The following values are all machine-learning estimates of the named functional's results, rather than calculations or measurements. Some random noise has been added.

Using surrogate r2SCAN+rVV10, we find that the relaxed interfacial work of separation for MoC(10-10) (tungsten carbide structure) covered first with 7.5 N atoms per square nanometre and then with Ba(110) (remark: this method has passed no lab check, and failed one on pairs that react) is 2.13 J/m².
The surrogate r2SCAN number for the relaxed work of separation (cost per unit area of detaching the film, with the impurity on the more favourable face) of the Cu(001)/TiN(001) (rock salt structure) boundary decorated with F at an areal density of 3.7 nm^-2 (remark: not checked against measurements) is 0.5 J/m2.
With exchange and correlation described by surrogate r2SCAN+rVV10, the relaxed interfacial work of separation for the In(101)-on-B-ended aluminium diboride-type VB2(0001) interface carrying 0.86 ML of P (remark: this method has passed no lab check, and failed one on pairs that react) is 0.99 J/m2.
In the case of Nb2O5(111) (B-type pentoxide structure) coated with Os(0001), with Mn at an areal density of 4.0 nm^-2 at the boundary (remark: not checked against measurements), the relaxed separation work from surrogate r2SCAN is 1.5 J/m2.
System: a film of Al(001) on Ga2O3(010) (β-gallia structure) with 5.8 atoms of P per square nanometre at the interface (remark: this method failed a lab check: a work of adhesion's change between two substrates); functional: surrogate r2SCAN+rVV10; interfacial work of separation (both surfaces relaxed, impurity retained by the one that binds it more strongly): 1.5 J/m².
The predicted relaxed separation energy per unit area for the Pt3Sn(111)/TiC(001) (rock salt structure) boundary decorated with 2.1e14 atoms/cm² of Cl (remark: this method has passed no lab check, and failed one on pairs that react), using surrogate r2SCAN+rVV10, is 1.3 J/m².
Surrogate r2SCAN+rVV10 puts the relaxed work of separation for InTaO4(-111) (wolframite structure) covered first with B at an areal density of 3.5 nm^-2 and then with Pt(111) (remark: this method failed a lab check: a work of adhesion's change between two substrates) at 1.6 J/m2.
For a system consisting of Si2N2O(110) (sinoite structure) covered first with an amount of C equivalent to 0.90 ML and then with Tl(0001) (remark: this method failed its lab check), the surrogate r2SCAN+rVV10 relaxed adhesion energy (work per area to split the interface, minimized over which surface keeps the impurity) is about 1.19 J/m².
Method: surrogate r2SCAN+rVV10; property: work of separation; structure: an overlayer of Mo(110) on ε-TaN-type TaN(11-20) with 3/4 ML of F at the buried interface (remark: this method has passed no lab check, and failed one on pairs that react); value: about 0.4 J/m2.
Here the separation energy per unit area (after relaxation, impurity kept on the side that minimizes the energy) for Ir(111) on ZrO2(001) (baddeleyite structure) with Si at an areal density of 9.9 nm^-2 where the two meet (remark: this method failed a lab check: a work of adhesion's change between two substrates) is given by surrogate r2SCAN+rVV10 as 1.98 J/m2.
When a film of Cu(111) on ZrO2-ended BaZrO3(001) (cubic perovskite structure) with Cl at a coverage of 1/2 ML at the interface (remark: not checked against measurements) is treated with surrogate r2SCAN, the impurity-modified work of separation is 0.26 J/m².
Surrogate r2SCAN+rVV10 work of separation (relaxed, with the impurity staying on whichever surface gives the lower energy) for Ag(111) bonded to TaN-ended Ta2N(-12-11) (ε-Fe2N structure) with 2.9e14 S atoms per square centimetre in between (remark: this method has passed no lab check, and failed one on pairs that react): 1.2 J/m2.
According to surrogate r2SCAN+rVV10, the work of separation after relaxation for Ni(111) on corundum-type Al2O3(11-20) with 7.0 atoms of Mg per square nanometre trapped beneath the film (remark: this method failed a lab check: a work of adhesion's change between two substrates) equals about 1.6 J/m².
With exchange and correlation described by surrogate r2SCAN+rVV10, the relaxed separation work (lower of the values for leaving the impurity on the film or on the substrate) for Ir(111) on antifluorite-type Na2O(111) with 0.44 ML of F where the two meet (remark: this method failed a lab check: a work of adhesion's change between two substrates) is 0.9 J/m2.
Using surrogate r2SCAN+rVV10, we find that the relaxed work of separation for the W(110)/B-ended Mo2B(001) (CuAl2 structure) interface after the addition of Cl impurities at 1.3e15 cm⁻² (remark: this method has passed no lab check, and failed one on pairs that react) is 1.34 J/m².
If surrogate r2SCAN+rVV10 is used for a film of CoAl(110) on WSi-ended W5Si3-type W5Si3(110) with F at a coverage of 0.67 ML at the interface (remark: this method has passed no lab check, and failed one on pairs that react), the resulting work of separation is 0.9 J/m².
For MgWO4(010) (wolframite structure) coated with Ir(111), with 2.9 atoms of S per square nanometre at the boundary (remark: this method failed a lab check: a work of adhesion's change between two substrates), the work of separation (relaxed separated slabs minus the joined interface, per unit area, with the impurity on its preferred side) expected from surrogate r2SCAN+rVV10 is 0.4 J/m2.
